triclinic Pr5Si2O8(SeO3)3Cl [No. 2], vacancy on the O sublattice (V_O), at the chemical potential limit most favorable to the defect by ML-r2SCAN with HSE06 band edges (remark: further charges may be stable) -> defect formation enthalpy with the Fermi energy at midgap 1.7 eV
monoclinic K3Ca2RhO6 [No. 12] by ML-r²SCAN -> effective mass of holes 8 m_0